These calculated values have been blurred a little, so none is exact

- A-La₂O₃, defect pair of a La vacancy and Al replacing La: approximate HSE06 (remark: the host may rearrange around Al_La–v_La(0); Al_La–v_La can rearrange into a lower defect; the host may rearrange around v_La(0)) binding energy Eb (isolated defects minus complex) for (Al_La–V_La)⁰ formed from Al_La⁰ + V_La⁰ 0.23 eV
- InGaZnO₄ [P2/m], defect pair of Mg replacing Zn and Li replacing Zn, an ordered alloy: approximate HSE06 binding energy Eb (isolated defects minus complex) for (Li_Zn–Mg_Zn)⁺¹ formed from Li_Zn⁺¹ + Mg_Zn⁰ 0.54 eV
- MgO [Fm-3m], Ga on Mg's site next to a vacancy of Mg: approximate HSE06 trap level Et − Ev (+1/0) 0.07 eV
- β-Si3N4 [P63/m], C on Si's site next to Hf on Si's site: approximate HSE06 binding energy Eb (isolated defects minus complex) for (C_Si–Hf_Si)⁻² formed from C_Si⁻² + Hf_Si⁰ 2.01 eV
- Ge, defect pair of a H interstitial and a H interstitial: approximate HSE06 binding energy Eb (isolated defects minus complex) for neutral defects 2.12 eV
- alpha-quartz GeO₂, defect pair of Hf replacing Ge and Al replacing Ge: approximate HSE06 binding energy Eb (isolated defects minus complex) for (Al_Ge–Hf_Ge)⁻¹ formed from Al_Ge⁻¹ + Hf_Ge⁰ 0.14 eV
- monoclinic HfO₂, defect pair of Sr replacing Hf and S replacing O: approximate HSE06 (remark: S_O–Sr_Hf(+4) may not be converged) trap level Et − Ev (+4/+2) 1.4 eV
- cubic diamond (C), divacancy: approximate HSE06 binding energy Eb (isolated defects minus complex) for Fermi energy at the valence band edge 2.83 eV